Properties predicted by machine learning for materials that may not exist (not simulated directly).

| Crystal | Symmetry | System | Functional | Remark | Result |
|---|---|---|---|---|---|
| AlCd$_2$AgTe$_4$ | #121 | magnesium-on-aluminum substitution ($\mathrm{Mg_{Al}}$) | ML-DD-RSH-CAM | further charges may be stable | (0/1-) charge transition level above the VBM 0.1 eV |
| Ga$_2$MnSeS$_3$ | #1 | - | ML-DFT-r2SCAN | - | m$_e$* 1.3 m0 |
| MoBa$_9$As$_2$O$_{10}$ | #1 | - | ML-r2SCAN+U | - | formation energy per atom -2.5 eV/atom |
| Mn$_3$Te$_2$S$_2$O$_3$ | #4 | (1 0 1) facet | ML-DFT-r2SCAN | - | γ$_{surf}$ 0.3 J m-2 |